1. cubic PtCu7 in Im-3m, (4 1 1) slab: ML-r2SCAN surface energy γ 1.79 J m-2
2. orthorhombic Au4Ru5Fe in Pmmm: ML-r2SCAN ħω_p 4.43 eV
3. cubic CrSbS in P213, (1 1 1) slab, from the bulk band edges: ML-r2SCAN VBM depth below vacuum 5.20 eV
4. melt-quenched amorphous Si32As14S54: ML-r²SCAN+D3 (remark: a learned potential made the glass) energy of formation per atom -0.45 eV per atom